Surrogate-model predictions

- 4H-SiC [P63mc], As on C's site next to B on Si's site: ML-DFT-HSE06 complex binding energy (positive means attraction) for neutral pair from neutral constituents 4.42 eV
- 2H-tungsten diselenide, Ta$_{\mathrm{W}}$–Sc$_{\mathrm{W}}$ complex: estimated DFT-HSE06 complex binding energy (positive means attraction) for (Sc$_{\mathrm{W}}$-Ta$_{\mathrm{W}}$)[0] formed from Sc$_{\mathrm{W}}$[+] + Ta$_{\mathrm{W}}$[-] 0.6 eV
- diamond cubic silicon, Li$_{\mathrm{i}}$–B$_{\mathrm{Si}}$ complex: ML-estimated DFT-HSE06 complex binding energy (positive means attraction) for (B$_{\mathrm{Si}}$-Li$_{\mathrm{i}}$)[0] formed from B$_{\mathrm{Si}}$[-] + Li$_{\mathrm{i}}$[+] 0.34 eV
- wurtzite beryllia [No. 186], In$_{\mathrm{Be}}$–As$_{\mathrm{Be}}$ complex: surrogate DFT-HSE06 complex binding energy (positive means attraction) for (As$_{\mathrm{Be}}$-In$_{\mathrm{Be}}$)[4-] formed from As$_{\mathrm{Be}}$[3-] + In$_{\mathrm{Be}}$[-] 0.11 eV
- monoclinic hafnium dioxide, Li$_{\mathrm{i}}$–Fe$_{\mathrm{Hf}}$ complex: ML-predicted DFT-HSE06 complex binding energy (positive means attraction) for E$_F$ at the CBM 0.65 eV
- ZB gallium(III) arsenide, complex of a vanadium interstitial and Zn at the Ga position: estimated DFT-HSE06 complex binding energy (positive means attraction) for (Zn$_{\mathrm{Ga}}$-vanadium$_{\mathrm{i}}$)[0] formed from Zn$_{\mathrm{Ga}}$[-] + vanadium$_{\mathrm{i}}$[+] 0.51 eV
- baddeleyite (zirconium oxide), S$_{\mathrm{O}}$–Cu$_{\mathrm{Zr}}$ complex: surrogate DFT-HSE06 complex binding energy (positive means attraction) for (Cu$_{\mathrm{Zr}}$-S$_{\mathrm{O}}$)[2-] formed from Cu$_{\mathrm{Zr}}$[2-] + S$_{\mathrm{O}}$[0] 1.59 eV
- tetragonal rutile stannic oxide, Te$_{\mathrm{O}}$–Sb$_{\mathrm{Sn}}$ complex: ML-DFT-HSE06 complex binding energy (positive means attraction) for (Sb$_{\mathrm{Sn}}$-Te$_{\mathrm{O}}$)[3+] formed from Sb$_{\mathrm{Sn}}$[+] + Te$_{\mathrm{O}}$[2+] -0.69 eV
- cubic carbon [No. 227], Nb$_{\mathrm{C}}$–Be$_{\mathrm{C}}$ complex: ML-estimated DFT-HSE06 complex binding energy (positive means attraction) for neutral pair from neutral constituents 5.92 eV
- rhombohedral lanthanum aluminum oxide, O$_{\mathrm{La}}$–Nb$_{\mathrm{Al}}$ complex: surrogate DFT-HSE06 complex binding energy (positive means attraction) for (Nb$_{\mathrm{Al}}$-O$_{\mathrm{La}}$)[0] formed from Nb$_{\mathrm{Al}}$[2+] + O$_{\mathrm{La}}$[2-] 1.6 eV
- monoclinic ordered Hf$_{0.5}$Zr$_{0.5}$O$_2$ [No. 7], H$_{\mathrm{i}}$–Cu$_{\mathrm{Hf}}$ complex, an ordered alloy: estimated DFT-HSE06 complex binding energy (positive means attraction) for neutral pair from neutral constituents 5.24 eV
- low quartz (silicon dioxide), Si$_{\mathrm{i}}$–K$_{\mathrm{Si}}$ complex: ML-predicted DFT-HSE06 complex binding energy (positive means attraction) for (K$_{\mathrm{Si}}$-Si$_{\mathrm{i}}$)[3-] formed from K$_{\mathrm{Si}}$[3-] + Si$_{\mathrm{i}}$[0] 2.06 eV
- monoclinic gallia, Ni$_{\mathrm{i}}$–Cd$_{\mathrm{Ga}}$ complex: ML-estimated DFT-HSE06 complex binding energy (positive means attraction) for (Cd$_{\mathrm{Ga}}$-Ni$_{\mathrm{i}}$)[-] formed from Cd$_{\mathrm{Ga}}$[-] + Ni$_{\mathrm{i}}$[0] 0.35 eV
- θ-Al2O3 [C2/m], Nb on Al's site next to interstitial Ni: ML-predicted DFT-HSE06 complex binding energy (positive means attraction) for (Nb$_{\mathrm{Al}}$-Ni$_{\mathrm{i}}$)[-] formed from Nb$_{\mathrm{Al}}$[-] + Ni$_{\mathrm{i}}$[0] 0.94 eV
- monoclinic IGZO [No. 10], Y$_{\mathrm{In}}$–Sn$_{\mathrm{In}}$ complex, an ordered alloy: estimated DFT-HSE06 complex binding energy (positive means attraction) for (Sn$_{\mathrm{In}}$-Y$_{\mathrm{In}}$)[+] formed from Sn$_{\mathrm{In}}$[+] + Y$_{\mathrm{In}}$[0] 0.04 eV
- zinc-blende gallium(III) phosphide [No. 216], Be$_{\mathrm{i}}$–Se$_{\mathrm{P}}$ complex: ML-predicted DFT-HSE06 complex binding energy (positive means attraction) for (Se$_{\mathrm{P}}$-Be$_{\mathrm{i}}$)[+] formed from Se$_{\mathrm{P}}$[+] + Be$_{\mathrm{i}}$[0] 0.27 eV
- wurtzite aluminum nitride [No. 186], Y$_{\mathrm{Al}}$–W$_{\mathrm{Al}}$ complex: surrogate DFT-HSE06 complex binding energy (positive means attraction) for (W$_{\mathrm{Al}}$-Y$_{\mathrm{Al}}$)[-] formed from W$_{\mathrm{Al}}$[-] + Y$_{\mathrm{Al}}$[0] 0.4 eV
- zircon-type hafnium orthosilicate, Zr$_{\mathrm{Si}}$–Mg$_{\mathrm{Si}}$ complex: ML-estimated DFT-HSE06 complex binding energy (positive means attraction) for neutral pair from neutral constituents 0.48 eV
- BN [F-43m], Be on B's site next to interstitial Mn: ML-estimated DFT-HSE06 complex binding energy (positive means attraction) for E$_F$ at midgap 1.63 eV
- cubic calcium fluoride, Ni$_{\mathrm{i}}$–Zr$_{\mathrm{Ca}}$ complex: ML-estimated DFT-HSE06 complex binding energy (positive means attraction) for E$_F$ at the CBM 0.83 eV
- zinc-blende InP [F-43m], F on P's site next to Mg on In's site: ML-DFT-HSE06 complex binding energy (positive means attraction) for (F$_{\mathrm{P}}$-Mg$_{\mathrm{In}}$)[-] formed from F$_{\mathrm{P}}$[0] + Mg$_{\mathrm{In}}$[-] 0.69 eV
- hexagonal lanthanum(III) oxide [No. 164], Mg$_{\mathrm{La}}$–F$_{\mathrm{O}}$ complex: ML-estimated DFT-HSE06 complex binding energy (positive means attraction) for (F$_{\mathrm{O}}$-Mg$_{\mathrm{La}}$)[+] formed from F$_{\mathrm{O}}$[+] + Mg$_{\mathrm{La}}$[0] 0.27 eV
- ZrSiO4 [I41/amd], B on Zr's site next to interstitial Li: ML-estimated DFT-HSE06 complex binding energy (positive means attraction) for (B$_{\mathrm{Zr}}$-Li$_{\mathrm{i}}$)[2+] formed from B$_{\mathrm{Zr}}$[+] + Li$_{\mathrm{i}}$[+] 0.81 eV
- c-indium sesquioxide, Ca$_{\mathrm{In}}$–Be$_{\mathrm{In}}$ complex: ML-predicted DFT-HSE06 complex binding energy (positive means attraction) for (Be$_{\mathrm{In}}$-Ca$_{\mathrm{In}}$)[-] formed from Be$_{\mathrm{In}}$[0] + Ca$_{\mathrm{In}}$[-] 0.44 eV